According to ML-DFT-r2SCAN, Ca$_{3}$Mo$_{2}$O$_{7}$(010) surface (Cc) has an ionization energy of 3.69 eV.

According to ML-DFT-r2SCAN, Cr3ZrN (R3m) has a shear modulus of 97 GPa.

According to ML-r2SCAN+rVV10, tellurium dioxide (110) covered by cubic zinc sulfide (110), lattice match 3 (remark: this method failed a lab check) has a work of separation of 0.48 J/m².

According to ML-r2SCAN+rVV10, the (01-18) surface of Ba3Ni2C6 (R-3m) has a work function of 2.20 eV.

At the ML-DFT-HSE06 level, the (210) surface of Li3OCl (Pm-3m) (from the bulk band edges) shows an ionization energy of 6.40 eV.

According to ML-DFT-r2SCAN, Pd$_{2}$Ru (P$\bar{1}$) has a phonon-limited resistivity at 300 K of 20.6 μΩ cm.

At the ML-DFT-r2SCAN level, Nb and Ta on each other's sites in Rb4Ta3NbO12 (R3) (charge: 0) shows an energy to exchange two nearby atoms of 0.06 eV.

According to ML-DFT-PBEsol, Sc2TaPt9 (P4/mmm) has a phonon-limited resistivity at 300 K of 17.4 μΩ cm.

According to ML-DFT-r2SCAN, Nb$_{6}$WIn (Pm$\bar{3}$) has a shear modulus of 77 GPa.

According to ML-r2SCAN+rVV10 with HSE06 band edges, TmAu(110)/cadmium fluoride (110), lattice match 2 (remark: this method failed a lab check; 4f levels left out) has an electron barrier of -0.02 eV.

According to ML-r2SCAN+rVV10, RaLu2Se4 (Pnma) (temperature: 300) has a mean lattice thermal conductivity with one isotope of each element at 300 K by the Boltzmann equation in r2SCAN of 2.57 W/(m K).

According to ML-HSE06 + spin-orbit coupling, the interface of Si$_{1-x}$Ge$_{x}$ (x = 0.03125) with germanium, (001) orientation, at the in-plane lattice constant of Si$_{0.0625}$Ge$_{0.9375}$ (remark: this method failed a lab check) has an electron barrier from the first layer into the second of 0.74 eV.

At the ML-r2SCAN+rVV10 with HSE06 band edges level, a vanadium nitride (100) contact to ML WSSe (S side down) (remark: this method failed a lab check) shows an electron barrier of 0.24 eV.

According to ML-r2SCAN with HSE06 band edges, the ditantalum silicide/diamond(110) interface (remark: this method failed a lab check) has an electron barrier of 4.35 eV.

According to ML-DFT-r2SCAN, Mg3Al2O6 (R-3m) has a bulk modulus of 115 GPa.

According to ML-DFT-r2SCAN, Ca$_{6}$In$_{3}$As$_{9}$Pd$_{22}$Au$_{14}$ (P$\bar{6}$m2) has a formation energy of -0.53 eV/atom.

At the ML-DFT-r2SCAN level, Sm$_{3}$SiS$_{6}$Cl(20$\bar{1}$) surface (P2$_{1}$) (remark: 4f levels left out) shows an ionization energy of 6.18 eV.

At the ML model of a dielectric-dependent hybrid + spin-orbit coupling level, the interface of potassium tantalate with lanthanum aluminate, (001) orientation, at the in-plane lattice constant of PbHf$_{0.25}$Ti$_{0.75}$O$_{3}$ (remark: this method failed a lab check) shows a hole barrier from the first layer into the second of -0.21 eV.

According to ML-DFT-HSE06, Ba$_{2}$V$_{3}$NiF$_{15}$ (Ccce) has an estimated band gap of 3.27 eV.

According to ML-r2SCAN+rVV10, a two-layer VMoS$_{4}$ slab (remark: this method failed a lab check) has a work of separation of 0.367 J/m².

At the ML-DFT-r2SCAN level, Ti$_{6}$N$_{5}$(100) surface (C2/m) shows an adsorption energy of CO by r2SCAN of -3.24 eV.

According to ML-r2SCAN+rVV10, non-crystalline Mg$_{0.62}$Al$_{0.3}$Si$_{0.08}$O$_{1.23}$ (remark: a learned potential made the glass) has a formation energy of -3.03 eV/atom.

At the ML-DFT-HSE06 level, U2PdGeN (P21/m) shows an estimated band gap of 0.00 eV.

According to ML-DFT-PBEsol, Sc$_{3}$GeS$_{2}$ (P6$_{3}$22) has a bulk modulus of 96 GPa.